Estimates from a network trained on simulations for materials that may not exist (not first-principles results).

We ran ML-r2SCAN on paired N-on-Gd and Gd-on-N antisites in Gd3Si6N11 in No. 2 (charge: 0) and found that its energy required to interchange two atoms on nearby lattice sites is 10.0 eV.